A fitted model's guesses:

At the ML-r²SCAN+rVV10 with HSE06 band edges level, a ThRh3(110) contact to NdRhO3(100) (remark: this method failed a lab check; 4f levels left out) shows an electron Schottky barrier of 0.99 eV.
According to ML-r²SCAN+rVV10, In4SnP2S9 in Pna21 has a mh* of 1.52 mₑ.
At the ML-r²SCAN with HSE06 band edges level, TaPt2 on InGaP2(001) (remark: this method failed a lab check) shows an electron Schottky barrier of 0.82 eV.
According to ML-r²SCAN, crystalline W3VN4 on an a-ZrO2 substrate, interfacial oxygen 7 nm⁻² (remark: a learned potential made the glass) has a work of separation with slabs frozen at the interface geometry of 3.90 J m-2.
At the ML-r²SCAN+rVV10 level, MgSbNS2 in P-1, no. 2 shows a predicted band gap of 1.68 eV.
According to ML-HSE06, a (112) slab of BaBO2(OH) in P21/c, no. 14 (from the bulk band edges) has a valence band maximum below the vacuum level of 6.38 eV.
According to ML-r²SCAN with HSE06 band edges, HfMo2 on F-terminated diamond(001) (remark: this method failed a lab check) has an electron Schottky barrier of 0.64 eV.
According to ML-HSE06, the (110) surface of CaVSiO4F in C2/c (from the bulk band edges) has a valence band maximum below the vacuum level of 6.09 eV.
At the ML-r²SCAN+rVV10 level, Im-3m Cr(100) on Pn-3m SiC2N4(110), fit 2 (remark: this method failed a lab check) shows a work of separation of 1.24 J m-2.
At the ML-r²SCAN level, Al3Ba on amorphous Al2O3 with 4.5 O/nm² between them (remark: a learned potential made the glass; this method failed a lab check) shows an effective workfunction Φ_eff of 3.27 eV.
At the ML-r²SCAN level, Zr2CuIr3 in Immm, no. 71 shows a bulk modulus B of 221 GPa.
At the ML-r²SCAN level, Ag3BiS4 in I-42m shows an orientation-averaged linear expansion coefficient α(300 K) of 7.1 ppm/°C.
According to ML-r²SCAN with HSE06 band edges, La on Ca's site in CaAgScS3 in P21/m (remark: further charges may be stable) has a transition level ε(0/+1) measured from the VBM of 1.49 eV.
At the ML-r²SCAN level, Ca3Y4Mg6B2O18 in P-1 (remark: without LO-TO splitting) shows a top zone-centre optical mode of 1056 cm-1.
At the ML-optB86b-vdW level, Hf7Sn3O2F36 in R-3m shows a predicted band gap of 4.67 eV.
At the ML-r²SCAN+U level, P and Ti on each other's sites in TiPO2 in R-3m, no. 166 (charge: 0) shows a ΔE for site exchange of a nearby atom pair of 3.36 eV.